a-Ge$_{0.56}$Ta$_{0.21}$P$_{0.18}$Sn$_{0.05}$O$_{2.2}$ by ML-r²SCAN+rVV10 (remark: a learned potential made the glass) → density ρ 4.47 g/cm3
AgNi$_{2}$O$_{3}$ (P$\bar{3}$m1, #164) by ML-r²SCAN → intraband plasma frequency 2.35 eV
Ca$_{2}$SiSe$_{4}$ (Pnma, #62) by ML-r²SCAN+rVV10 → heat of formation -1.54 eV atom⁻¹
LiAgP$_{2}$S$_{6}$ (C2/m, #12), (010) facet by ML-RPBE → RPBE-calculated hydrogen adsorption energy ΔE_H* 0.84 eV
BaSr$_{2}$Te$_{3}$ (P$\bar{3}$m1, #164) by ML-r²SCAN and r²SCAN+rVV10 → ε$_{s}$ 10.6
Ir$_{2}$GeO$_{5}$ (Pnnm, #58) by ML-r²SCAN → heat of formation -1.02 eV atom⁻¹
ZnHf(AsO$_{4}$)$_{2}$ (C2/m, #12) by ML-HSE06 → estimated E$_{g}$ 4.87 eV
Zr$_{2}$S (Pnnm, #58), (100) facet by ML-r²SCAN+rVV10 → E$_{surf}$ 1.51 J/m2
Sc4V7C9 (Cm), (010) surface by ML-r²SCAN+rVV10 → E$_{surf}$ 2.27 J/m2
Bi$_{3}$SbS$_{6}$ (Pc, #7) by ML-r²SCAN → lattice contribution to the thermal conductivity at room temperature (directional average, single isotope per element, r2SCAN + BTE) 0.78 W/m·K
Te$_{16}$O$_{33}$ (P1, #1), (11$\bar{1}$) facet by ML-r²SCAN → E$_{surf}$ 0.40 J/m2
Ta2NbTl3O12 (P2/c), (010) surface by ML-r²SCAN → ionization potential 7.11 eV
γ-AgI(100)/trigonal SrZn$_{2}$P$_{2}$(0001) heterojunction by ML-r²SCAN+rVV10 with HSE06 band edges → VBM of AgI relative to SrZn$_{2}$P$_{2}$ -0.68 eV
KOs$_{3}$Ti$_{2}$Ta$_{2}$O$_{12}$ (P4/nmm, #129) by ML-r²SCAN, from the Fermi surface → mean intraband plasma frequency 1.79 eV
WSi$_{2}$N$_{4}$ monolayer supported on VSe$_{2}$ by ML-r²SCAN+rVV10 → energy per unit area to separate the interface into unrelaxed slabs 0.31 J/m2
LiFe2S3 (P21/m) by ML-r²SCAN and HSE06 → ion-clamped dielectric constant 6.33